Estimated by a model fitted to DFT

* monoclinic HfO2, Hf_O-O_i complex: ML-HSE06 (remark: shallow levels aren't counted) 0/-1 thermodynamic level (from VBM) 4.42 eV
* 4H-SiC in P63mc, one Co atom in place of a host C atom and Ti substituting for Si on neighbouring sites: estimated HSE06 (remark: shallow levels aren't counted) transition level above valence band (+1/0) 1.25 eV
* SiGe, ordered as zinc blende (the real alloy is random), interstitial fluorine next to a Li_i interstitial: ML-predicted HSE06 reaction energy gain for F_i(-1) + Li_i(+1) → F_i–Li_i(0) 0.59 eV
* crystalline InGaZnO4, with Ga and Zn ordered in rows, Sn_In substitutional defect and Sc substituting for In side by side: ML-estimated HSE06 binding energy (positive if they attract) (Fermi level at mid-gap) 0.02 eV
* α-GaN, Ge on Ga's site next to Mo on Ga's site: ML-estimated HSE06 binding energy (positive if they attract) (Ge_Ga(+1) + Mo_Ga(+2) → Ge_Ga–Mo_Ga(+3)) -0.88 eV
* α-quartz SiO2, 1NN complex of substitutional Lu on the Si site with the C_i defect: ML-HSE06 (remark: shallow levels aren't counted) location of ε(+2/+1) above the valence band edge 0.08 eV
* CaF2 in Fm-3m, C-on-F substitution in the first coordination shell of the Ca vacancy: ML-estimated HSE06 energy lowering upon pairing, C_F(+3) + v_Ca(-2) → C_F–v_Ca(+1) 4.33 eV
* silicon, nearest-neighbor pair of an extra, interstitial N atom and a Co_i interstitial: surrogate HSE06 (remark: shallow levels aren't counted) +1/0 level, VBM-referenced 0.19 eV
* rock-salt MgO, single Se atom replacing O directly beside B at a site normally held by Mg: ML-predicted HSE06 binding energy (positive if they attract) (between neutral defects) 1.51 eV
* B4 ZnO, vacant O site next to a Zn interstitial: ML-predicted HSE06 (remark: shallow levels aren't counted) +4/+2 level, VBM-referenced 0.42 eV
* diamond (C), single K interstitial next to Pt substituting for C: ML-predicted HSE06 binding energy, neutral complex from neutral partners 4.27 eV
* cubic BN, Zr_B-V_N complex: estimated HSE06 binding energy of the 0 complex 5.53 eV
* zinc-blende GaAs in F-43m, substitutional Cu on the Ga site in the first coordination shell of the C_i defect: ML-predicted HSE06 binding energy at E_F = the conduction band's bottom 0.19 eV
* α-Al2O3, complex of a Fe_Al substitution and Ga on the O site: ML-estimated HSE06 reaction energy gain for Fe_Al(0) + Ga_O(+2) → Fe_Al–Ga_O(+2) 2 eV
* diamond-cubic Ge in Fd-3m, Bi on Ge's site next to interstitial Li: estimated HSE06 Fermi-level-dependent binding energy at the conduction band's bottom 0.06 eV
* GaP, Se substituting P and migrating via a P vacancy with charge -2, zinc-blende: surrogate r2SCAN migration energy 3.07 eV